Surrogate-model predictions

When the tetragonal SnO₂(100)/monoclinic As₂Te₃(001) interface is calculated with estimated r2SCAN+rVV10, the W_sep is 0.4 J m⁻².

When the rhombohedral Ti₅Al₂C₃(0001)/cubic LaPb₃(111) interface is calculated with estimated r2SCAN+rVV10, the W_sep is 2.7 J m⁻².

When the tetragonal MnGa(001)/orthorhombic CoB(210) interface is calculated with estimated r2SCAN+rVV10, the W_sep is 4.2 J m⁻².

When the cubic Ge(110)/cubic SrZrO₃(110) interface is calculated with estimated r2SCAN+rVV10, the W_sep is 1.3 J m⁻².

We ran estimated r2SCAN+rVV10 on the Heusler Co₂MnGe(100)/cubic GaAs(100) interface (remark: this method failed a lab check: work of separation) and found that its W_sep is 3.1 J m⁻².

When the antifluorite Ir₂P(110)/TaN(101̄0) (P6̄m2) interface is calculated with estimated r2SCAN+rVV10, the W_sep is 2.4 J m⁻².

When the hexagonal TaSi₂(101̄0)/orthorhombic Pd₃B(001) interface is calculated with estimated r2SCAN+rVV10, the W_sep is 3.4 J m⁻².

We ran estimated r2SCAN+rVV10 on P42/mnm TiO2(100) on Cmc21 Al4CO4(010) and found that its W_sep is 1.2 J m⁻².

When P42/mnm MoO2(101) on Pbcm CaNb2O4(010) is calculated with estimated r2SCAN+rVV10 (remark: this method failed a lab check: work of separation), the W_sep is 1.9 J m⁻².

When P21/c Co2Al9(101) on Fm-3m PbSe(110) is calculated with estimated r2SCAN+rVV10 (remark: this method failed a lab check: work of separation), the W_sep is 1.3 J m⁻².

When I4/mmm ZrH2(112) on C2/m TaSb2(10-1) is calculated with estimated r2SCAN+rVV10, the W_sep is 1.5 J m⁻².

When the α-V₃S(110)/bcc Na(100) interface is calculated with estimated r2SCAN+rVV10, the W_sep is 0.9 J m⁻².

When the zinc-blende AlSb(110)/cubic BaSe(100) interface is calculated with estimated r2SCAN+rVV10, the W_sep is 0.4 J m⁻².

We ran estimated r2SCAN+rVV10 on the cubic ZrO₂(111)/hexagonal ZnO(0001)A interface and found that its W_sep is 2 J m⁻².

We ran estimated r2SCAN+rVV10 on the orthorhombic Nb₃B₄(101)/SiO₂(001) (I4̄2d) interface (remark: this method failed a lab check: work of separation) and found that its W_sep is 2.2 J m⁻².

When the CsCl-type NdCd(110)/trigonal CaI₂(0001) interface is calculated with estimated r2SCAN+rVV10 (remark: this method failed a lab check: work of separation), the W_sep is 0.3 J m⁻².